| formula | space group | case | method | remark | result |
|---|---|---|---|---|---|
| CuI (100) (F-43m) contacted by TbTe (100) (Fm-3m) | - | - | ML-r2SCAN+rVV10 with HSE06 band edges | this method failed a lab check; 4f levels left out | electron barrier height 1.02 eV |
| Ag | Fm-3m | dilute Sc solute | ML-DFT (r2SCAN) | - | ΔH_sol (elemental solute reference) -0.50 eV |
| glassy 74.2TiO2-19.5Nb2O5-6.3Ta2O5 (mol%) | - | - | ML-r2SCAN+rVV10 | a learned potential made the glass | E 101 GPa |
| Ga0.3125Al0.6875Sb–In0.25Al0.3125Ga0.4375Sb heterointerface, pseudomorphic on InAs0.5P0.5(001) | - | - | ML-HSE06 + SOC | this method failed a lab check | band offset CBM(In0.25Al0.3125Ga0.4375Sb) − CBM(Al0.6875Ga0.3125Sb) -0.09 eV |
| Ti5FeMn4 | P4/mmm | - | ML-DFT (r2SCAN) | - | estimated energy gap 0.00 eV |
| CsCaP | C2 | P_i | ML-r2SCAN+rVV10 with HSE06 band edges | further charges may be stable | acceptor level (1−/0) above Ev 1.11 eV |
| chromium | Im-3m | isolated Pt solute atom | ML-DFT (r2SCAN) | - | ΔH_sol (elemental solute reference) -0.20 eV |
| Sr5SiO4Cl6 | C2/c | - | ML-DFT (r2SCAN) | - | modulus of elasticity in shear 22.4 GPa |
| Cs2KScF6 | Fm-3m | - | ML-DFT (r2SCAN) | - | me* 2.63 m_0 |
| As (01-12)/1L Bi2Te3 | - | - | ML-r2SCAN+rVV10 | - | work of adhesion W_adh for rigid separation 0.33 J/m2 |
| CrFeRuAl | Imm2 | - | ML-DFT (r2SCAN) | - | modulus of elasticity in shear 93 GPa |
| LaPd3P2 (100) | C2/m | - | ML-DFT (r2SCAN) | - | surface formation energy 1.07 J/m2 |
| LaAl0.75Y0.25O3/Y0.5Bi0.5ScO3 on SrTiO3(001) | - | - | an ML model of a dielectric-dependent hybrid + SOC | this method failed a lab check | band offset CBM(Y0.5Bi0.5ScO3) − CBM(LaAl0.75Y0.25O3) -1.16 eV |
| Lu6In5BO18 | Cm | Cl on O's site | ML-DD-RSH-CAM | further charges may be stable | donor level (0/1+) above Ev 4.51 eV |
| Na3AcBi2Mo6O24 (-112) | P1 | from the bulk band edges | ML-DFT (r2SCAN) | - | E_vac − E_VBM 7.39 eV |
| MnTiO3 (10-14) (R-3) with a Ca2Ta2O7 (110) (Fd-3m) overlayer | - | - | ML-r2SCAN+rVV10 | this method failed a lab check | ideal work of separation 1.21 J/m2 |